This document contains no calculations or measurements, only machine-learned estimates of what each named method would give. Some random noise has been added.

Density functional theory with ML-predicted DFT-r2SCAN puts the relaxed work of separation (impurity left on the energetically preferred surface) for Sn(100) on B-terminated aluminium diboride-structured ScB2(11-21) with Zr at a dose of 1.2e15 cm^-2 trapped beneath the film (remark: not checked against measurements) at 2.8 J/m².
In ML-predicted DFT-HSE06, the Eb for neutral pair from neutral constituents (positive = bound) associated with a substitutional Ca atom neighboring a S interstitial (Ca(Ge)–S(i)) in diamond-cubic germanium is 1.9 eV.
The ML-predicted DFT-r2SCAN segregation energy per atom (most stable interface position minus a position inside the semiconductor) for the Ag3Sn/Si(100) interface with one vanadium atom in an interstitial position (remark: an idealized interface) is -1.5 eV.
With ML-predicted DFT-HSE06, the binding energy (positive if they attract) (between neutral defects) for antimony replacing oxygen adjacent to bromine replacing oxygen in hexagonal lanthanum oxide (P-3m1) is 2.1 eV.
Our ML-predicted DFT-HSE06 estimate of the complex binding energy (energy released on pairing) for neutral defects for the complex formed by a C substitutional on Ge and a Mn interstitial in zinc blende Si0.5Ge0.5 (F-43m, ordered alloy structure) is 0.45 eV.
As for the Ru(0001)/γ-LiAlO2-structured LiAlO2(100) junction incorporating B impurities at 9.4e14 cm⁻² (remark: this method failed a lab check: a work of adhesion's change between two substrates), the work of adhesion (energy per area to part the interface into relaxed surfaces, leaving the impurity where the energy is lower) with ML-predicted r²SCAN+rVV10 comes out at about 0.9 J/m².
Entry for a layer of Ir(111) on a substrate of M′-fergusonite-structured YTaO4(010) with 1.4e15 atoms/cm² of N sandwiched between them (remark: this method failed a lab check: a work of adhesion's change between two substrates): ML-predicted r²SCAN+rVV10 relaxed work of separation (impurity left on the energetically preferred surface) = 0.56 J/m².
